{"compound": "orthorhombic Ge18CO6Np11", "space_group": "Pmm2, No. 25", "method": "ML-r²SCAN", "predicted energy band gap [eV]": 0.00}
{"compound": "Hg0.1875Mg0.8125S/Si on Ge(001)", "method": "ML-HSE06 + SOC", "remark": "this method failed a lab check", "ΔE_c (Si relative to Hg0.1875Mg0.8125S) [eV]": -0.44}
{"compound": "Pbcn W2C(010) on P42/mnm FeGa3(101)", "method": "ML-r2SCAN+rVV10 with HSE06 band edges", "remark": "this method failed a lab check", "n-type Schottky barrier [eV]": 0.34}
{"compound": "MgZnBeS3", "space_group": "Pna21", "method": "ML-HSE06", "high-frequency dielectric constant": 4.55}